# Values estimated by a neural network for known or invented materials

We ran ML-r2SCAN meta-GGA on monoclinic BaGaSbO5 [C2/c] and found that its bulk modulus B0 is 116 GPa.
When Sc4Rh7Ge6 [Im-3m] is calculated with ML-r2SCAN meta-GGA, the electrical resistivity at 300 K is 48 uOhm cm.
When tetragonal Tl2SeCl4 [I4/mmm] is calculated with ML-r2SCAN+rVV10, the me* is 0.51 m_0.
When Hf4VGa5 [Pc] is calculated with ML-r2SCAN meta-GGA, the shear modulus G is 77 GPa.
When tetragonal In10Bi3P2 [I-42m] is calculated with ML-r2SCAN meta-GGA, the Drude plasma energy ħΩ_p is 3.40 eV.
When silicon at the arsenic position in rhombohedral ZnInAsSe [R3m] is calculated with an ML model of the study of a defect (r2SCAN+rVV10, against HSE06's band edges) (remark: further charges may be stable), the defect formation energy at mid-gap under the most favorable growth conditions is 1.00 eV.
We ran ML-r2SCAN meta-GGA on a neutral vacant gallium site in cubic Ga4As3N [P-43m] (under gallium-rich conditions) and found that its formation energy E_f is 2.63 eV.
We ran ML-HSE06 hybrid DFT on the (101) face of orthorhombic Na3O(OH) [Pnma] (from the bulk band edges) and found that its VBM depth below vacuum is 3.87 eV.
We ran ML-r2SCAN+rVV10 on tetragonal AuTh4S3 [I4/mmm] and found that its formation energy from the elements is -1.68 eV/atom.
We ran ML-HSE06 hybrid DFT on tin at the indium position in tetragonal CdIn2GeAs4 [I-42m] (remark: further charges may be stable) and found that its acceptor ionization energy (0/-) is 0.93 eV.
When Mg2La deposited on 4H-SiC(000-1) is calculated with ML-r2SCAN with HSE06 band edges (remark: this method failed a lab check), the n-type Schottky barrier is 1.72 eV.
We ran ML-r2SCAN+rVV10 on the (015) face of orthorhombic Er6CoTe2 [Amm2] and found that its workfunction is 3.24 eV.
We ran ML-r2SCAN+rVV10 with HSE06 band edges on GaN(10-10) [P63mc] covered by SrCN2(11-20) [R-3m] and found that its valence band offset ΔEv (positive if lower in the substrate) is -0.16 eV.
We ran ML-HSE06 hybrid DFT on As–Sb–Te–Se glass (45 at.% As, 16 at.% Sb, 24 at.% Te and 15 at.% Se) (remark: a learned potential made the glass) and found that its predicted band gap (tail states excluded) is 1.48 eV.
When a dilute Ag solute in cubic Cr (chromium) [Im-3m] is calculated with ML-r2SCAN meta-GGA, the heat of solution with respect to the pure elemental solute is 1.91 eV.
We ran ML-r2SCAN meta-GGA on a neutral vacant yttrium site in orthorhombic Y2ScRu [Pnma] (under yttrium-rich conditions) and found that its formation energy E_f is 2.52 eV.
We ran ML-r2SCAN+rVV10 on Si3Ge(112) [P-4m2] [diamond structure (110)] grown on Pd3S(110) [Cmcm], coincidence cell 3 (remark: this method failed a lab check) and found that its work of separation is 2.97 J m-2.
When tetragonal Ba15Sr5Lu6Fe2O32 [I-4m2] is calculated with ML-r2SCAN meta-GGA, the shear modulus G is 48.7 GPa.
We ran an ML model of a dielectric-dependent hybrid+SOC on the β-(AlxIn1−x)2O3 (x = 0.75)/β-AlxIn1−xGaO3 (x = 0.5) heterojunction, pseudomorphic on β-Ga2O3(001) (remark: this method failed a lab check) and found that its valence band offset ΔEv (positive if lower in the second layer) is -0.50 eV.
We ran ML-r2SCAN+U+rVV10 and HSE06 on orthorhombic Cu3Sb2O4Br4 [Cmce] and found that its ε(0) is 10.9.
We ran ML-r2SCAN meta-GGA on the (11-20) surface of PbMgO3 [R3c] and found that its surface energy σ is 1.37 J m-2.
We ran ML-r2SCAN meta-GGA on monoclinic BaCaTiO4 [P21/m] and found that its formation energy from the elements is -3.26 eV/atom.
When the Hg0.0625Cd0.0625Mg0.875S/HgS heterojunction, pseudomorphic on GaSb(001) is calculated with ML-HSE06+SOC (remark: this method failed a lab check), the conduction band offset ΔEc (positive if lower in the first layer) is -1.58 eV.
We ran ML-r2SCAN meta-GGA on the (113) face of tetragonal MnCuAl [P4/nmm] and found that its surface energy σ is 1.65 J m-2.